At the ML-HSE06 level, C₄H₈BF₄N₅ (P1̄) shows an estimated band gap of 5.3 eV.
According to ML-HSE06, Ti2V4BS5 (P41) has an estimated band gap of 0.1 eV.
According to ML-DD-RSH-CAM with spin-orbit coupling, AmBa₆O₈ (Fm3̄m) has an estimated band gap of 3.8 eV.
According to ML-HSE06, GaPS₂Se₂ (I2₁2₁2₁) has an estimated band gap of 2.5 eV.
According to ML-HSE06 with spin-orbit coupling, CsPS₂ (P1) has an estimated band gap of 3.0 eV.
According to ML-HSE06, Br₂PbSe (Pnna) has an estimated band gap of 2.7 eV.
At the ML-HSE06 level, Al₅Ir₃O₁₂ (Ia3̄d) shows an estimated band gap of 3.7 eV.
At the ML-HSE06 level, Br₉H₁₀NaO₅Ti₃ (Pc) shows an estimated band gap of 2.9 eV.
At the ML-HSEsol level, AlOsSn (P3₁12) shows an estimated band gap of 0.4 eV.
At the ML-HSE06 level, CsSi3BP4 (Pbcm) shows an estimated band gap of 2.0 eV.
According to ML-HSE06, GaSi3C3N (P63mc) has an estimated band gap of 3.2 eV.
According to ML-HSE06+D3, Ag₄Se₄Zr (Cmcm) has an estimated band gap of 1.9 eV.